Predictions of a model fitted to DFT for real and hypothetical materials (not simulated directly):

Calculations on amorphous As23Sb10P19Te48 with ML-DFT (r2SCAN) (remark: a learned potential made the glass) yield a static dielectric constant of 29.9.
Calculations on orthorhombic CaPb2SnO2Se2 in Pmmm with ML-r²SCAN+rVV10 yield an estimated band gap of 0.07 eV.
With ML-r²SCAN+rVV10, we obtain for Mo(110)/Mg-ended KMgF3(001) (cubic perovskite type) (remark: this method failed a lab check) a work of separation of 0.60 J/m².
Calculations on amorphous Zr52Fe48 oxide with ML-r²SCAN+rVV10 (remark: a learned potential made the glass) yield a density of 5.38 g/cm³.
Calculations on Be in Pt at 600 K with ML-DFT (r2SCAN) yield a free energy of segregation to grain boundaries of -0.39 eV.
Calculations on monoclinic CaB2N2H10 in C2 with ML-r²SCAN+rVV10 yield a mean electron effective mass of 0.88 electron masses.
With ML-DFT (r2SCAN), we obtain for trigonal ordered Hf0.5Zr1.5BiTa in P3m1 a shear modulus of 48.3 GPa.
Calculations on Ba3Y2Mg4Zr7Rh2 in C2/m with ML-DFT (r2SCAN) yield a plasma frequency of 1.90 eV.
With ML-r²SCAN+rVV10, we obtain for monoclinic KNd2PO6 in C2/m a bulk modulus of 112 GPa.
Calculations on Ru(0001) on Ti-ended Ti2GaC(0001) (211 MAX structure) with ML-r²SCAN+rVV10 (remark: this method failed a lab check) yield a work of separation of 5.82 J/m².
Calculations on IrCu3 in I4132 with ML-DFT (r2SCAN) yield a bulk modulus of 202 GPa.
With ML-r²SCAN with HSE06 band edges, we obtain for Gd3Si5 on O-terminated diamond(111) (remark: this method failed a lab check; 4f levels left out) an electron barrier of 2.99 eV.